Approximate values from a learned model for possibly hypothetical materials.

La3PdIn3Ge2 [P-62m] by ML-r2SCAN => universal anisotropy index 0.94
C$_{12}$H$_{16}$FBrO$_{4}$ [No. 2] by ML-r2SCAN+rVV10 shifted to the HSE06 gap => Abbe number 37.1
Mg$_{2}$PdCuSr$_{4}$ [No. 38] by ML-r2SCAN => interband ε2 (3 eV) 3.81
WS$_{8}$Cl$_{6}$ [No. 2] by ML-HSE06 => estimated least direct gap with spin-orbit coupling 1.31 eV
rhodium (111)/diamond-type carbon (001) interface by ML-r2SCAN+rVV10 => spacing 1.93 Å
Ti$_{2}$Ru$_{3}$Mo [No. 123] by ML-r2SCAN => longitudinal sound speed 6.36 km/s
Sn2SiSe4 [P212121], at 300 K by ML-r2SCAN+rVV10 => heat capacity weighted anharmonic linewidth percent of frequency 3.45
CsLaTm$_{6}$Se$_{5}$O$_{26}$ [No. 31] by ML-r2SCAN => largest longitudinal e 0.26 C/m²
SrMg$_{4}$AlIn$_{6}$Rh [No. 139] by ML-r2SCAN => permittivity at 633 nm (ε2) 25.7
HfTi$_{2}$O [No. 15] by ML-r2SCAN => universal anisotropy index 0.223
Fm-3m ScS(100) on F-43m ZnSe(110) by ML-r2SCAN+rVV10 => shortest distance across 2.76 Å
ordered In$_{0.5}$Al$_{0.5}$S [No. 15] by ML-r2SCAN+rVV10 => estimated least direct gap with spin-orbit coupling 0.94 eV